Properties predicted by machine learning for materials that may not exist (not simulated directly)

ML-r2SCAN+rVV10 with HSE06 band edges predicts that rhombohedral RbHoO2 (10-14)/monoclinic PbTi3O7 (001) (remark: 4f levels left out) has a valence band offset E_v(RbHoO2) − E_v(PbTi3O7) of -0.40 eV. ML-r2SCAN meta-GGA gives Pt in dilute solid solution in Cu in P63/mmc, #194 a solution energy relative to the elemental solute of -0.53 eV. ML-r2SCAN+rVV10 predicts that C8H9NO2 in Pnma, #62 has a m_e* of 4.8 m0. ML-r2SCAN meta-GGA predicts that MgLa2Ge3 in Pnma, #62 has a formation energy from the elements of -0.81 eV per atom. ML-r2SCAN+rVV10 with HSE06 band edges predicts that 1L bismuth telluride on a tantalum diselenide electrode (remark: this method failed a lab check) has an n-SBH of 0.32 eV. an ML model of a dielectric-dependent hybrid+SOC gives the interface of potassium tantalate with Sr0.5Ca0.5TiO3 on a (001) BaZr0.75Ti0.25O3 substrate (remark: this method failed a lab check) a conduction band offset E_c(Sr0.5Ca0.5TiO3) − E_c(KTaO3) of -0.03 eV. an ML model of the study of adsorption in HSE06 (starting from r2SCAN's structures) predicts that the Cr6PdRh7S(0 0 1) surface in P4mm, #99 has a ΔE_H* (HSE06) of -0.52 eV. ML-r2SCAN and r2SCAN+rVV10 predicts that ZnSi3GeH6O6 in P-1, #2 has a low-frequency dielectric constant of 4.38. ML-r2SCAN+rVV10 predicts that a fcc nickel (100)/cubic titanium nitride (100) stack (remark: this method failed a lab check) has an interface separation energy of 2.75 J/m^2. an ML model of a dielectric-dependent hybrid+SOC gives the interface of BaSn0.25Ti0.75O3 with CaHf0.25Ti0.75O3 on a (001) K0.5Na0.5TaO3 substrate (remark: this method failed a lab check) a valence band offset E_v(BaSn0.25Ti0.75O3) − E_v(CaHf0.25Ti0.75O3) of 0.08 eV. ML-r2SCAN+rVV10 with HSE06 band edges gives tetragonal zinc germanium phosphide (110)/monoclinic HgCdO2 (11-1) a valence band offset E_v(ZnGeP2) − E_v(HgCdO2) of 1.25 eV. ML-r2SCAN meta-GGA gives Pd4Sn7Mn5Ti5 in Pmma, #51 a shear modulus of elasticity of 50 GPa. an ML model of a dielectric-dependent hybrid+SOC predicts that the interface of β-(Al0.125Ga0.875)2O3 with β-Al0.25In0.5Ga1.25O3 on a (001) β-Ga2O3 substrate (remark: this method failed a lab check) has a valence band offset E_v(β-Al0.25Ga1.75O3) − E_v(β-Al0.25In0.5Ga1.25O3) of -0.18 eV. ML-r2SCAN meta-GGA gives the TlAlMgF6(1 1 -2) surface in C2, #5 an E_vac − E_VBM of 7.74 eV. ML-r2SCAN+rVV10 predicts that amorphous C62H20Al10O8 at 2.649 g/cm³ (remark: a learned potential made the glass) has an energy of formation of -0.05 eV per atom. ML-r2SCAN with HSE06 band edges gives a nitrogen self-interstitial (N_i) in GaYN2 in Pmc21, #26 (in the growth that favours it most) (remark: further charges may be stable) a defect formation energy with E_F halfway between the VBM and CBM of 2.35 eV.